Surrogate-model predictions

crystal, space group, system, functional, remark, result
4H-SiC, -, P in place of one Si atom paired with a Fe interstitial, estimated HSE06, -, reaction energy gain for P_Si(+1) + Fe_i(0) → P_Si–Fe_i(+1) 0.09 eV
w-AlN, -, La atom occupying an Al site next to Zr substituting for Al, ML-predicted HSE06, -, pair binding energy for a Fermi level at the conduction band's bottom 0.51 eV
LaAlO3, -, "Pt atom at an interstitial site in the 0 charge state, rhombohedral", ML-HSE06, -, long-range migration barrier 1.48 eV
β-Ga2O3, -, Be atom occupying a Ga site beside As replacing an O atom, ML-predicted HSE06, shallow levels aren't counted, -1/-2 thermodynamic level (from VBM) 3.4 eV
ZnTe, -, "interstitial Ta atoms in the +2 charge state, zinc-blende", estimated r2SCAN, -, migration barrier 1.45 eV
GaP, F-43m, "Y migration by the interstitial mechanism, zinc-blende, charge +1", ML-predicted r2SCAN, -, activation energy for migration 1.46 eV
rutile SnO2, -, +3 state of interstitial Br, ML-estimated r2SCAN, -, migration barrier 1.14 eV
cubic BN, -, carbon atom occupying a boron site paired with rhenium substituting for boron, ML-HSE06, -, Fermi-level-dependent binding energy at the conduction band's bottom 1.59 eV
monoclinic HfO2, -, Be on Hf's site next to I on O's site, estimated HSE06, shallow levels aren't counted, transition level above valence band (-1/-3) 5.65 eV
hafnon (HfSiO4), -, Ge on Si's site next to interstitial K, ML-HSE06, shallow levels aren't counted, +1/-1 charge-state transition energy above the VBM 5.22 eV
La2O3, P-3m1, "Au interstitial in the +3 charge state, hexagonal", ML-estimated r2SCAN, -, migration barrier 1.42 eV
Y2O3, -, "diffusing B interstitials in the +1 charge state, bixbyite", ML-predicted r2SCAN, -, migration barrier 1.68 eV